Neural-network predictions (not first-principles results)

We ran ML-r2SCAN on non-crystalline Hf–B (82 at.% Hf and 18 at.% B) (remark: a learned potential made the glass) and found that its formation energy is -0.07 eV/atom.